Estimated by a model fitted to DFT

formula	symmetry	case	method	remark	result
3C-silicon carbide	F-43m	O<sub>C</sub>-Be<sub>Si</sub>	surrogate hybrid DFT (HSE06)	-	binding energy (positive if they attract) (between neutral defects) 5.9 eV
wurtzite aluminum nitride	-	sulfur hopping between interstitial positions, charge state +2	estimated DFT (r2SCAN)	-	migration barrier 1.69 eV
wurtzite gallium nitride	-	Y<sub>Ga</sub>-C<sub>Ga</sub>	ML-hybrid DFT (HSE06)	shallow levels aren't counted	transition level above valence band (+1/0) 3.04 eV
baddeleyite-type hafnium oxide	-	B<sub>Hf</sub>-Al<sub>Hf</sub>	ML-hybrid DFT (HSE06)	-	binding energy (positive if they attract) (Al_Hf(+1) + B_Hf(+1) → Al_Hf–B_Hf(+2)) 1.57 eV
theta-Al2O3	C2/m	Si on Al's site next to Si on Al's site	ML-estimated hybrid DFT (HSE06)	-	binding energy (positive if they attract) (Si_Al(+1) + Si_Al(+1) → Si_Al–Si_Al(+2)) -0.5 eV
tetragonal zirconia	-	platinum hopping between interstitial positions, charge state 0	surrogate DFT (r2SCAN)	-	migration barrier 1.32 eV
zinc-blende gallium arsenide	-	Lu<sub>Ga</sub>-Cu<sub>Ga</sub>	ML-predicted hybrid DFT (HSE06)	-	binding energy (positive if they attract) (Fermi level at the valence band's top) 0.13 eV
zinc-blende cadmium telluride	F-43m	Sn<sub>Cd</sub>-In<sub>Cd</sub>	ML-estimated hybrid DFT (HSE06)	shallow levels aren't counted	transition level above valence band (+3/+1) 0.62 eV